A fitted model's guesses for materials that may not exist (not calculations):

ML-r²SCAN predicts that the (100) surface of NaTaN2 [I-42d] has an ionization energy of 3.51 eV.